Estimates, from a fitted model

Subject: ZnSiS<sub>2</sub>O<sub>5</sub>F<sub>8</sub> ML-estimated highest Γ-point phonon frequency
Hi, the value is 1300 cm⁻¹.

Datasheet — TiB<sub>1.47</sub>Br<sub>0.5</sub>
ML-estimated elastic constant C33 ........ 296 gigapascals